Surrogate-model predictions for real and hypothetical materials (not calculations).

At the ML-HSE06 with spin–orbit coupling level, the junction between MgS and Al$_{0.6875}$Ga$_{0.3125}$As on a (001) InAs$_{0.3125}$Sb$_{0.6875}$ substrate (remark: this method failed a lab check) shows a CBO (Al$_{0.6875}$Ga$_{0.3125}$As relative to MgS) of -0.48 eV.

At the ML-HSE06 with spin–orbit coupling level, the junction between Hg$_{0.6875}$Zn$_{0.3125}$Te and Cd$_{0.6875}$Mg$_{0.3125}$Se$_{0.125}$Te$_{0.875}$ on a (001) CdTe substrate (remark: this method failed a lab check) shows a CBO (Cd$_{0.6875}$Mg$_{0.3125}$Se$_{0.125}$Te$_{0.875}$ relative to Hg$_{0.6875}$Zn$_{0.3125}$Te) of 0.88 eV.

According to ML-HSE06 with spin–orbit coupling, the junction between In$_{0.4375}$Ga$_{0.5625}$As$_{0.625}$P$_{0.375}$ and ZnSe$_{0.375}$Te$_{0.625}$ on a (001) GaAs substrate (remark: this method failed a lab check) has a CBO (ZnSe$_{0.375}$Te$_{0.625}$ relative to In$_{0.4375}$Ga$_{0.5625}$As$_{0.625}$P$_{0.375}$) of 0.66 eV.

According to ML-HSE06 with spin–orbit coupling, the junction between Zn$_{0.9375}$Mg$_{0.0625}$Se and In$_{0.0625}$Al$_{0.4375}$Ga$_{0.5}$As on a (001) GaAs substrate (remark: this method failed a lab check) has a CBO (In$_{0.0625}$Al$_{0.4375}$Ga$_{0.5}$As relative to Zn$_{0.9375}$Mg$_{0.0625}$Se) of 0.28 eV.

According to ML-HSE06 with spin–orbit coupling, the junction between Si$_{0.5625}$Ge$_{0.40625}$Sn$_{0.03125}$ and In$_{0.5}$Al$_{0.5}$P on a (001) InP substrate (remark: this method failed a lab check) has a CBO (In$_{0.5}$Al$_{0.5}$P relative to Si$_{0.5625}$Ge$_{0.40625}$Sn$_{0.03125}$) of 0.50 eV.

According to ML-HSE06 with spin–orbit coupling, the junction between Al$_{0.0625}$Ga$_{0.9375}$As$_{0.9375}$Sb$_{0.0625}$ and Al$_{0.4375}$Ga$_{0.5625}$As on a (001) Al$_{0.9375}$Ga$_{0.0625}$P substrate (remark: this method failed a lab check) has a CBO (Al$_{0.4375}$Ga$_{0.5625}$As relative to Al$_{0.0625}$Ga$_{0.9375}$As$_{0.9375}$Sb$_{0.0625}$) of -0.03 eV.

According to ML-HSE06 with spin–orbit coupling, the junction between ZnSe and AlP$_{0.8125}$Sb$_{0.1875}$ on a (001) In$_{0.125}$Ga$_{0.875}$As substrate (remark: this method failed a lab check) has a CBO (AlP$_{0.8125}$Sb$_{0.1875}$ relative to ZnSe) of -0.17 eV.

At the ML-HSE06 with spin–orbit coupling level, the junction between In$_{0.3125}$Ga$_{0.6875}$As$_{0.25}$Sb$_{0.75}$ and InAs on a (001) InP substrate (remark: this method failed a lab check) shows a CBO (InAs relative to In$_{0.3125}$Ga$_{0.6875}$As$_{0.25}$Sb$_{0.75}$) of -0.68 eV.

According to ML-HSE06 with spin–orbit coupling, the junction between Al$_{0.3125}$Ga$_{0.6875}$As$_{0.5}$P$_{0.5}$ and GaAs$_{0.75}$P$_{0.125}$Sb$_{0.125}$ on a (001) GaAs substrate (remark: this method failed a lab check) has a CBO (GaAs$_{0.75}$P$_{0.125}$Sb$_{0.125}$ relative to Al$_{0.3125}$Ga$_{0.6875}$As$_{0.5}$P$_{0.5}$) of -0.16 eV.

According to ML-HSE06 with spin–orbit coupling, the junction between Si$_{0.46875}$Ge$_{0.53125}$ and Si$_{0.75}$Ge$_{0.21875}$Sn$_{0.03125}$ on a (001) Si$_{0.75}$Ge$_{0.25}$ substrate (remark: this method failed a lab check) has a CBO (Si$_{0.75}$Ge$_{0.21875}$Sn$_{0.03125}$ relative to Si$_{0.46875}$Ge$_{0.53125}$) of -0.14 eV.

At the ML-HSE06 with spin–orbit coupling level, the junction between Si$_{0.4375}$Sn$_{0.5625}$ and Si$_{0.625}$Ge$_{0.25}$Sn$_{0.125}$ on a (001) GaAs substrate (remark: this method failed a lab check) shows a CBO (Si$_{0.625}$Ge$_{0.25}$Sn$_{0.125}$ relative to Si$_{0.4375}$Sn$_{0.5625}$) of -0.07 eV.

According to ML-HSE06 with spin–orbit coupling, the junction between ZnSe and Al$_{0.25}$Ga$_{0.75}$As on a (001) Si substrate (remark: this method failed a lab check) has a CBO (Al$_{0.25}$Ga$_{0.75}$As relative to ZnSe) of 0.16 eV.